{"compound": "Ga4Tc8Ir3C", "space_group": "Cm", "method": "ML-DFT-r2SCAN", "bulk over shear modulus": 2.25}
{"compound": "SrSc3NiSn2", "space_group": "I4/mmm", "method": "ML-DFT-r2SCAN", "bulk over shear modulus": 1.68}
{"compound": "Sr2Lu3Mg4Cu", "space_group": "Cm", "method": "ML-r2SCAN+rVV10", "bulk over shear modulus": 2.04}
{"compound": "Li2CoSe2", "space_group": "Ibam", "method": "ML-DFT-r2SCAN", "bulk over shear modulus": 2.15}
{"compound": "Ba4IrAu", "space_group": "C2/c", "method": "ML-DFT-r2SCAN", "bulk over shear modulus": 2.25}
{"compound": "SrMgTiS4", "space_group": "Imma", "method": "ML-DFT-r2SCAN", "bulk over shear modulus": 3.06}
{"compound": "ordered W0.75Mo0.25Cr", "space_group": "P4/mmm", "method": "ML-DFT-r2SCAN", "bulk over shear modulus": 2.06}
{"compound": "AlInGa2Te8Au4", "space_group": "P3m1", "method": "ML-r2SCAN+rVV10", "bulk over shear modulus": 3.19}
{"compound": "Y4Pt3Al", "space_group": "P4/mmm", "method": "ML-DFT-r2SCAN", "bulk over shear modulus": 2.77}
{"compound": "K2CaV4O12", "space_group": "P-43m", "method": "ML-DFT-r2SCAN", "bulk over shear modulus": 2.04}
{"compound": "ordered TiGa0.5In1.5", "space_group": "Cmmm", "method": "ML-DFT-r2SCAN", "bulk over shear modulus": 1.60}
{"compound": "La6PdZn5", "space_group": "Immm", "method": "ML-DFT-r2SCAN", "bulk over shear modulus": 2.36}
{"compound": "VOs3Si2", "space_group": "P-3m1", "method": "ML-DFT-r2SCAN", "bulk over shear modulus": 2.23}
{"compound": "Y4Zn2InGa3Pd6", "space_group": "Cmmm", "method": "ML-DFT-r2SCAN", "bulk over shear modulus": 3.38}
{"compound": "Ag2Cu3Sb", "space_group": "Cmmm", "method": "ML-DFT-r2SCAN", "bulk over shear modulus": 4.02}
{"compound": "YMgPtIr", "space_group": "F-43m", "method": "ML-DFT-r2SCAN", "bulk over shear modulus": 4.14}